{"compound": "elemental tin", "space_group": "I41/amd, tetragonal", "system": "dilute Hf dopant", "method": "ML-DFT (r2SCAN)", "dissolution energy from the elemental solute [eV]": 0.70}